Surrogate-model predictions

Crystal, Theory, Remark, Work of separation [J/m²]
PdSb₂(110) [Pa3̄] deposited on TaRu(101) [P4/mmm], estimated r²SCAN+rVV10, -, 2.9
LiPd(101̄1) [P6̄m2] deposited on MoO₂(100) [P4₂/mnm], estimated r²SCAN+rVV10, -, 2.4
Fe(110)/B-terminated aluminium diboride-structured ZrB₂(0001), estimated r²SCAN+rVV10, "this method has passed no lab check, and failed one on pairs that react", 5.3
Ag(111)/fluorite-structured SrF₂(110), estimated r²SCAN+rVV10, this method failed a lab check: a work of adhesion's change between two substrates, 0.4